Machine-learning estimates, not calculations

Calculations on Cd on Zn's site next to Mg on Zn's site in InGaZnO4 [P2/m] (an ordered alloy) with estimated HSE06 hybrid DFT yield a pair binding energy (positive if bound) for neutral defects of 0.04 eV.
With surrogate HSE06 hybrid DFT, we obtain for a Ga substitutional on Sn paired with a Mo substitutional on Sn (Ga_Sn–Mo_Sn) in cassiterite (tin dioxide) a pair binding energy (positive if bound) for Ga_Sn (q = -1) + Mo_Sn (q = +2) -> (Ga_Sn–Mo_Sn) (q = +1) of 1.07 eV.